## YAuGeTe3 in P21/m, (012) surface, from the bulk band edges
ML-r2SCAN results
ionization potential: 4.9 eV

## RuSr2O2S2 in C2/m, #12, (111)-oriented surface, from the bulk band edges
ML-HSE06 results
ionization potential: 4.7 eV

## CrTi23O48 in Cm, (010) surface, from the bulk band edges
ML-HSE06 results
ionization potential: 7.5 eV

## CuYBaO3 in C2/m, #12, (101)-oriented surface, from the bulk band edges
ML-r2SCAN results
ionization potential: 3.6 eV

## ordered Na0.5Li0.5FeO2 in P-3m1, #164, (10-13)-oriented surface, from the bulk band edges
ML-HSE06 results
ionization potential: 5.5 eV

## MnPbS3 in Pnma, #62, (100)-oriented surface, from the bulk band edges
ML-HSE06 results
ionization potential: 5.6 eV

## RhBaSbO6 in P312, #149, (0001)-oriented surface, from the bulk band edges
ML-r2SCAN results
ionization potential: 3.4 eV

## LuTaO4 (lutetium orthotantalate) in P2/c, #13, (11-1)-oriented surface, from the bulk band edges
ML-HSE06 results
ionization potential: 8.4 eV

## NaGaSn2N4 in Cc, (111) surface, from the bulk band edges
ML-r2SCAN results
ionization potential: 4.8 eV

## Li2N2H18B12 in P31m, #157, (0001)-oriented surface, from the bulk band edges
ML-r2SCAN+rVV10 results
ionization potential: 7.0 eV

## CdPuO4 in Cmmm, (100) surface, from the bulk band edges
ML-r2SCAN+rVV10 results
ionization potential: 6.6 eV

## Ba2MnP3O11 in P21/c, #14, (001)-oriented surface, from the bulk band edges
ML-r2SCAN+U results
ionization potential: 7.1 eV